## MgPdPt2O6 [Cmmm, orthorhombic]
ML-DFT (r2SCAN) results
vibrational free energy (298 K): 53 meV/atom

## Ti2FeCoSi [C2/m]
ML-DFT (r2SCAN) results
vibrational free energy (298 K): 10 meV/atom